ZrRu8O6 (space group P2/m), (100) surface
functional: ML-r²SCAN
work function φ: 4.99 eV